Estimated by a model fitted to DFT

tetragonal Ni2B(101)/tetragonal Sn(110)
functional: estimated r2SCAN+rVV10
work of separation: 2.85 J/m²

monoclinic CoGe(110)/orthorhombic SrRuO3(010)
functional: estimated r2SCAN+rVV10
work of separation: 2.5 J/m²

I41/amd YSi2(101) on P63/mmc Li3As(0001)
functional: estimated r2SCAN+rVV10
remark: this method failed a lab check: work of separation
work of separation: 1.08 J/m²

monoclinic MnPS3(001)/chalcopyrite MgGeP2(100)
functional: estimated r2SCAN+rVV10
work of separation: 0.23 J/m²

Ce(001)/MoO3(100) (molybdite type) interface
functional: estimated r2SCAN+rVV10
remark: this method failed a lab check: a work of adhesion's change between two substrates
work of separation: 4.69 J/m²

antifluorite Ir2P(111)/wurtz-stannite Cu2HgSiSe4(010)
functional: estimated r2SCAN+rVV10
remark: this method failed a lab check: work of separation
work of separation: 1.58 J/m²

I41md NbAs(001) on Pm-3m NbRh3(110)
functional: estimated r2SCAN+rVV10
work of separation: 4.75 J/m²

rock-salt NaI(100)/tetragonal KAlF4(001)
functional: estimated r2SCAN+rVV10
work of separation: 0.16 J/m²

orthorhombic Nb3B4(001)/cubic V3Sn(100)
functional: estimated r2SCAN+rVV10
work of separation: 4.46 J/m²

NiAl(110)/Al2SiO5(001) (andalusite type) interface
functional: estimated r2SCAN+rVV10
remark: this method failed a lab check: a work of adhesion's change between two substrates
work of separation: 1.06 J/m²

P-3m1 Sm2O2S(0001) on P42/mmc PtS(100)
functional: estimated r2SCAN+rVV10
work of separation: 1.17 J/m²

Pnnm CuSe2(010) on Pm-3m BaMoO3(111)
functional: estimated r2SCAN+rVV10
work of separation: 2.43 J/m²